According to an ML model of a learned potential, amorphous Si0.1Sb0.09Se0.81 has a volumetric mass density of 4.1 g cm⁻³. At the ML-r2SCAN+rVV10 with HSE06 band edges level, the InSb (111)A (F-43m)/La2Zr2O7 (110) (Fd-3m) interface shows a VBO (film − the substrate) of 3.6 eV. According to ML-r2SCAN with HSE06's shift, amorphous tellurium aluminum lanthanum oxynitride (Al/(Te+Al+La) = 0.18, La/(Te+Al+La) = 0.07, N/(N+O) = 0.16) (remark: a learned potential made the glass; this method failed a lab check) has an estimated optical band gap (Tauc) of 3.3 eV. At the ML-DFT-r2SCAN level, the (010) surface of Ti2Co2Ni (Cmcm) shows a surface energy γ of 2.2 J/m². At the ML-DFT-HSE06 level, Rb3Sn(B12Br12)Br3 (R3) shows an estimated energy gap of 3.7 eV. At the ML-r2SCANh level, MgAg2SiSe2O2 (C2, no. 5) (remark: without LO-TO splitting) shows a highest Γ-point phonon frequency of 907 cm⁻¹. According to ML-DFT-r2SCAN, CaAsGe (Cm, no. 8) has a ΔHf of -0.7 eV/atom. According to ML-DFT-r2SCAN, the (31-1) surface of Pt5Ni10Dy3 (C2/m, no. 12) has a surface energy γ of 1.9 J/m². At the ML-DFT-HSE06 level, AgK2Sb (Cmcm, no. 63) shows an estimated energy gap of 1.8 eV. At the ML-RPBE level, the (130) surface of Ta3GeC (Cmcm) shows a RPBE adsorption energy of OH of -1.2 eV. According to ML-r2SCAN, quasi-harmonic to first order, Ta3Cu4Ni3 (I-4m2) has a r2SCAN-calculated average linear thermal expansivity at room temperature of 9 ppm/K. According to ML-DFT-r2SCAN, the (010) surface of Zr3CAs (Cmcm, no. 63) has an electron work function of 4.3 eV. According to an ML model of a dielectric-dependent hybrid with spin–orbit coupling, SrHfO3/PbSn0.5Ti0.5O3 on LaScO3(001) (remark: this method failed a lab check) has a VBO (first layer − the second layer) of -1.2 eV. According to ML-DFT-r2SCAN, BaSrZnWO6 (F-43m) has an ε∞ of 4.5. According to ML-DFT-r2SCAN, Zn2RuTm3 (P4/mmm, no. 123) has a plasma frequency of 4.4 eV. At the ML-DFT-HSE06 level, V2SiO6 (C2/c, no. 15) shows an estimated energy gap of 2.6 eV. According to an ML model of a dielectric-dependent hybrid with spin–orbit coupling, the SrxPb1−xSnO3 (x = 0.5)/BaSnO3 heterojunction, pseudomorphic on PbSnO3(001) (remark: this method failed a lab check) has a VBO (first layer − the second layer) of 1.0 eV. According to ML-DFT-HSE06, amorphous Si0.12Sb0.2Te0.49Se0.19 (remark: a learned potential made the glass) has an estimated band gap excluding tail states of 1.6 eV. According to ML-r2SCAN+rVV10, the (0001) surface of Na2BaTe2 (P-3m1) (from the bulk band edges) has an E_vac − E_VBM of 4.1 eV. According to ML-DFT-r2SCAN, BiInRh3S2 (R-3m, no. 166) has a shear modulus μ of 47 GPa. At the ML-r2SCAN with HSE06's shift level, amorphous Se59P35Ba6 oxynitride with 7% N (remark: a learned potential made the glass; this method failed a lab check) shows an estimated optical band gap (Tauc) of 4.3 eV. According to ML-r2SCAN+rVV10 with HSE06 band edges, F on Te's site in Mg2TeSe (I-42d) (remark: further charges may be stable) has a (+/0) donor level above the valence band of 2.5 eV. At the ML-DFT-r2SCAN level, ZrLa4N5 (I4, no. 79) shows a ρ(300 K) of 56 μΩ·cm. According to ML-DFT-r2SCAN, the (101) surface of GaInZrBaN4 (I-42m, no. 121) has an E_vac − E_VBM of 3.1 eV. At the ML-DFT-r2SCAN level, Th8As3C4O (R-3c, no. 167) shows a ρ(300 K) of 51 μΩ·cm. At the ML-DFT-r2SCAN level, the largely disordered AlSn/a-HfO2 interface (remark: a learned potential made the glass; this method failed a lab check) shows an effective work function (EWF) of 3.6 eV. At the ML-DFT-r2SCAN level, the (0001) surface of Zr16As3PC12 (P63/mmc) shows a r²SCAN adsorption energy of HCOO of -3.1 eV. At the ML-DFT-r2SCAN level, the crystalline Tl/a-HfSiO4 interface, with 7 interfacial O atoms per nm² (remark: a learned potential made the glass; this method failed a lab check) shows an effective work function (EWF) of 5.1 eV. At the ML-r2SCAN with HSE06 band edges level, the 6H-SiC (0001)–AgZn interface (remark: this method failed a lab check) shows an n-type barrier height of 1.2 eV. According to ML-DFT-r2SCAN, zinc dissolved at low concentration in Zr (P6/mmm, no. 191) has an impurity solution energy relative to its pure element of -0.1 eV. According to ML-DFT-PBEsol, Sn2Mg2BaLi2 (R-3m, no. 166) has a ρ(300 K) of 57 μΩ·cm. At the ML-DFT-r2SCAN level, Cu3As (I4/mmm) shows a shear modulus μ of 32 GPa.